Estimates, from a fitted model

Columns: ML-estimated c lattice parameter [Å]; ML-estimated atomic volume [Å³ per atom]
Fe1.906P0.0283As0.0283O3 (R-3c), 15.7 10.2
ZrO5 (P6/mmm), 5.9 14.0
CsNi5 (P6/mmm), 4.98 16.2
Fe2Si3 (I4/mmm), 9.2 12.1
Ba2GdNbS6 (I4/m), 11.6 25
PrZnPS (P4/nmm), 15.5 22
H4ISe4ClO6 (P6/mmm), 8.3 15.7
KNaNdS5Ta (P4/nmm), 13.3 25